Estimates, from a fitted model

# ML-estimated Debye characteristic temperature [K]; ML-estimated atomic volume Ω [Å³]
Tb$_{0.24}$Y$_{0.76}$RhIn$_5$: 253 22.6
CeW$_2$Si$_2$Ni: 336 16.56
Fe$_4$Re$_2$Te$_8$: 161 22.8
YBrO: 261 20.2
CsIn$_4$: 158 32.6
Ta0.95Cr0.05: 261 17.87
AlMg$_2$Pt: 349 17.22
LaAl$_{0.16}$Ni$_{4.84}$ (P6/mmm): 370 14.38
BaCu$_2$Sn$_{0.8}$Si$_{0.2}$Se$_4$: 220 25.9
SrY$_2$Al$_4$Se$_4$S$_6$: 280 23.7
NdRhBi$_5$: 143 28.0
CuSb: 241 19.56
YPdIn (P-62m): 223 21.5
Ba$_{0.9}$Sr$_{0.1}$Pb$_3$: 130 33.0
SrNiBi$_2$: 184 26.8
MgFeAs$_2$O$_7$: 450 11.91
ZrSbPd$_2$: 202 17.63
Ta$_{0.9}$Zr$_{0.1}$: 248 18.63
Mn$_{1.935}$Ag$_{0.215}$Co$_5$B$_2$ (P4/mbm): 454 10.18
Eu2Rh3S2: 251 19.20
Mo0.77Rh0.23: 380 15.15
Zr$_{0.5}$Hf$_{0.5}$NbTa: 196 19.69
Ba$_2$CrNbS$_6$: 273 22.8
MgSb$_2$: 208 30.4